Properties predicted by machine learning for possibly hypothetical materials (not first-principles results)

We ran ML-r²SCAN+rVV10 and r²SCAN on LaErTe3 (Pnma) and found that its electron polaron binding energy is 17 meV.
We ran ML-r²SCAN on Pr16Ga7PN24 (No. 159) and found that its electron polaron binding energy is 88 meV.
When N2Se3 (No. 31) is calculated with ML-r²SCAN+rVV10 and r²SCAN, the electron polaron binding energy is 10 meV.
We ran ML-r²SCAN+rVV10 and r²SCAN on Sr2MgSbAs (No. 36) and found that its electron polaron binding energy is 20 meV.
We ran ML-r²SCAN on Ba5Ca3Mg2O20 (C2/m) and found that its electron polaron binding energy is 224 meV.
When Y2BiI3Cl6 (No. 160) is calculated with ML-r²SCAN+rVV10 and r²SCAN, the electron polaron binding energy is 98 meV.
When cesium selenate (No. 62) is calculated with ML-r²SCAN, the electron polaron binding energy is 119 meV.
When CaSeO3 (Pnma) is calculated with ML-r²SCAN+rVV10 and r²SCAN, the electron polaron binding energy is 225 meV.
When C3H5NO2SCd (P212121) is calculated with ML-r²SCAN+rVV10 and r²SCAN, the electron polaron binding energy is 117 meV.
We ran ML-r²SCAN+rVV10 and r²SCAN on spinel Y2MgSe4 and found that its electron polaron binding energy is 41 meV.
We ran ML-r²SCAN on Ba4PaTaN6 (No. 36) and found that its electron polaron binding energy is 89 meV.
We ran ML-r²SCAN+rVV10 and r²SCAN on SrY2Se4 (No. 13) and found that its electron polaron binding energy is 46 meV.
When C12H10N10Zn (C2) is calculated with ML-r²SCAN, the electron polaron binding energy is 181 meV.
We ran ML-r²SCAN+rVV10 and r²SCAN on InGeSe3 (No. 12) and found that its electron polaron binding energy is 11 meV.
When Ca4GeSi (No. 123) is calculated with ML-r²SCAN, the electron polaron binding energy is 15 meV.
When Sr2Zn2Se3 (No. 12) is calculated with ML-r²SCAN, the electron polaron binding energy is 23 meV.
We ran ML-r²SCAN on Ca2GaTaO6 (P-1) and found that its electron polaron binding energy is 267 meV.
When BaCaTiGeO6 (P3121) is calculated with ML-r²SCAN, the electron polaron binding energy is 268 meV.
We ran ML-r²SCAN+rVV10 and r²SCAN on Tl2SCl6 (No. 14) and found that its electron polaron binding energy is 75 meV.
When CsRb3Li12Ge4O16 (No. 87) is calculated with ML-r²SCAN, the electron polaron binding energy is 161 meV.
We ran ML-r²SCAN on C6H8CaO7 (C2/m) and found that its electron polaron binding energy is 279 meV.
When Ba2PdI2 (No. 164) is calculated with ML-r²SCAN+rVV10 and r²SCAN, the electron polaron binding energy is 25 meV.
When K2ThSnPoCl12 (No. 147) is calculated with ML-r²SCAN+rVV10 and r²SCAN, the electron polaron binding energy is 172 meV.
When Mn2AlSi3B24 (Pmn21) is calculated with ML-r²SCAN, the electron polaron binding energy is 25 meV.